Learned estimates of DFT results for materials that may not exist (not first-principles results)

With ML-r2SCAN+rVV10 with HSE06 band edges, we obtain for monolayer GaSe in contact with Sn (100) (remark: this method failed a lab check) an electron barrier of 0.9 eV.

With ML-r2SCAN+rVV10 with HSE06 band edges, we obtain for monolayer Bi2Te3 on Ir(110) (remark: this method failed a lab check) an electron barrier of -0.5 eV.

Calculations on monolayer arsenene in contact with Zn (0001) with ML-r2SCAN+rVV10 with HSE06 band edges (remark: this method failed a lab check) yield an electron barrier of 0.6 eV.

Calculations on monolayer InSe in contact with Fe (110) with ML-r2SCAN+rVV10 with HSE06 band edges (remark: this method failed a lab check) yield an electron barrier of 0.7 eV.

With ML-r2SCAN+rVV10 with HSE06 band edges, we obtain for monolayer MoSi2N4 on Bi(01-12) (remark: this method failed a lab check) an electron barrier of 0.4 eV.

Calculations on monolayer ZrS3 in contact with ZrSiTe with ML-r2SCAN+rVV10 with HSE06 band edges (remark: this method failed a lab check) yield an electron barrier of 0.3 eV.

With ML-r2SCAN+rVV10 with HSE06 band edges, we obtain for monolayer h-BN in contact with NiSi2 (111) (remark: this method failed a lab check) an electron barrier of 3.2 eV.

Calculations on monolayer MoTe2 in contact with Ag (100) with ML-r2SCAN+rVV10 with HSE06 band edges (remark: this method failed a lab check) yield an electron barrier of 0.5 eV.

Calculations on monolayer BiOCl in contact with VTe2 with ML-r2SCAN+rVV10 with HSE06 band edges (remark: this method failed a lab check) yield an electron barrier of 0.2 eV.

With ML-r2SCAN+rVV10 with HSE06 band edges, we obtain for monolayer GeS in contact with TaN (100) (remark: this method failed a lab check) an electron barrier of 0.8 eV.

Calculations on monolayer GeS in contact with As (01-12) with ML-r2SCAN+rVV10 with HSE06 band edges (remark: this method failed a lab check) yield an electron barrier of 1.3 eV.

With ML-r2SCAN+rVV10 with HSE06 band edges, we obtain for monolayer GaSe on Au(111) (remark: this method failed a lab check) an electron barrier of 1.0 eV.